Estimated by a model fitted to DFT

Within ML-predicted r²SCAN+rVV10, CsCl-type TbZn(100) covered by cubic TaN(100) is found to have a W_sep of 2.82 J/m^2. orthorhombic PtSi(100) covered by L12 VRh3(100) was studied in ML-predicted r²SCAN+rVV10, where its W_sep equals 4.21 J/m^2. F-43m NiMnSb(110) on Fm-3m Na2Se(111) was studied in ML-predicted r²SCAN+rVV10 (remark: this method failed a lab check: work of separation), where its W_sep equals 0.53 J/m^2. Within ML-predicted r²SCAN+rVV10, cubic ZrRh3(100) covered by rock-salt ErAs(100) is found to have a W_sep of 3.69 J/m^2. fergusonite NdNbO4(22-1) covered by orthorhombic Ir2Si(001) was studied in ML-predicted r²SCAN+rVV10 (remark: this method failed a lab check: work of separation), where its W_sep equals 1.34 J/m^2. Within ML-predicted r²SCAN+rVV10, C2/c Al2Ge2O7(100) on Cc Cu2SiS3(010) is found to have a W_sep of 0.99 J/m^2. Within ML-predicted r²SCAN+rVV10, cubic Rb2PtCl6(110) covered by tetragonal Ti5Si4(001) (remark: this method failed a lab check: work of separation) is found to have a W_sep of 1.56 J/m^2. Within ML-predicted r²SCAN+rVV10, L12 HfIr3(100) covered by fcc Cu(100) is found to have a W_sep of 4.2 J/m^2. Pmmn Cu3Sn(100) on Fd-3m LuIr2(110) was studied in ML-predicted r²SCAN+rVV10, where its W_sep equals 3.25 J/m^2. Within ML-predicted r²SCAN+rVV10, trigonal La2O2S(0001) covered by rhombohedral Ba3Nb2O8(0001) is found to have a W_sep of 0.56 J/m^2. Within ML-predicted r²SCAN+rVV10, β-Ta2N(0001) covered by A15 Cr3Si(111) is found to have a W_sep of 6.04 J/m^2. hexagonal NbAu2(10-10) covered by orthorhombic PdSi(011) was studied in ML-predicted r²SCAN+rVV10, where its W_sep equals 3.48 J/m^2. the Fe(110)/La2SiO5(100) (X1 oxyorthosilicate type) interface was studied in ML-predicted r²SCAN+rVV10 (remark: this method failed a lab check: a work of adhesion's change between two substrates), where its W_sep equals 1.2 J/m^2. 4H SiC(10-10) covered by orthorhombic SrSi6N8(010) was studied in ML-predicted r²SCAN+rVV10, where its W_sep equals 2.56 J/m^2. Within ML-predicted r²SCAN+rVV10, tetragonal Sn(101) covered by tetragonal Ta3B2(110) is found to have a W_sep of 3.36 J/m^2. Within ML-predicted r²SCAN+rVV10, trigonal Nd2O2Se(0001) covered by cubic SrF2(111) is found to have a W_sep of 1.43 J/m^2. Within ML-predicted r²SCAN+rVV10, the Ni(111)/K-terminated KMgF3(001) (cubic perovskite type) interface (remark: this method failed a lab check: a work of adhesion's change between two substrates) is found to have a W_sep of 0.33 J/m^2. Within ML-predicted r²SCAN+rVV10, fcc Al(100) covered by cubic Nb3Sn(100) is found to have a W_sep of 3.4 J/m^2. Within ML-predicted r²SCAN+rVV10, the Al(111)/LaScO3(010) (orthorhombic perovskite type) interface (remark: this method failed a lab check: a work of adhesion's change between two substrates) is found to have a W_sep of 1.36 J/m^2. Within ML-predicted r²SCAN+rVV10, B27-TiB(001) covered by fcc Pd(110) is found to have a W_sep of 4.78 J/m^2. hexagonal AuSn(10-10) covered by trigonal Sc2C(0001) was studied in ML-predicted r²SCAN+rVV10, where its W_sep equals 2.5 J/m^2. half-Heusler ThNiSn(110) covered by hexagonal MoC(10-10) was studied in ML-predicted r²SCAN+rVV10 (remark: this method failed a lab check: work of separation), where its W_sep equals 3.33 J/m^2. trigonal TiS2(0001) covered by hexagonal MoSe2(0001) was studied in ML-predicted r²SCAN+rVV10, where its W_sep equals 0.38 J/m^2. Within ML-predicted r²SCAN+rVV10, monoclinic NdS2(100) covered by orthorhombic Cs2Se3(010) is found to have a W_sep of 0.45 J/m^2.